Machine-learning estimates, not calculations

ML-r²SCAN+rVV10 gives P-3m1 ZrTe2(0001) on a Pnma BaCu2S2(101) substrate (remark: this method failed a lab check: work of separation) an ideal work of separation (W_sep) of 0.5 J/m².
ML-r²SCAN+rVV10 gives Fm-3m Ar(100) on a P4_2/ncm AuBr(001) substrate an ideal work of separation (W_sep) of 0.1 J/m².
ML-r²SCAN+rVV10 gives the Ta-terminated Ta2N(10−11) (ε-Fe2N type)–Cu(111) interface (remark: this method has passed no lab check, and failed one on pairs that react) a separation work of 3.9 J/m².
ML-r²SCAN+rVV10 gives Pm-3m RuAl(100) on a P-3m1 Ti2O(10-10) substrate an ideal work of separation (W_sep) of 6.8 J/m².
ML-r²SCAN+rVV10 predicts that P4/mmm NbIr(110) on a Fm-3m Pb(100) substrate has an ideal work of separation (W_sep) of 2.4 J/m².
ML-r²SCAN+rVV10 gives Fm-3m Pt(111) on a R-3m Sr3P2O8(01-12) substrate (remark: this method failed a lab check: work of separation) an ideal work of separation (W_sep) of 0.9 J/m².
ML-r²SCAN+rVV10 predicts that Pm-3m TmIn3(110) on Pm-3m Sc3InN(110) has an ideal work of separation (W_sep) of 2.5 J/m².
ML-r²SCAN+rVV10 predicts that Pm-3m Pd3Sn(100) on a F-43m TiNiSn(100) substrate (remark: this method failed a lab check: work of separation) has an ideal work of separation (W_sep) of 3.3 J/m².